Q: What does ML-r²SCAN+rVV10 with HSE06 band edges give for orthorhombic SrBi2Ta2O9(100) on top of cubic CsBr(100)?
A: The VBM of the film relative to the substrate is -0.53 eV.

Q: What does ML-r²SCAN+rVV10 with HSE06 band edges give for P-3m1 SrMg2Bi2(0001) on Fd-3m La2Hf2O7(110)?
A: The VBM of the film relative to the substrate is 4.38 eV.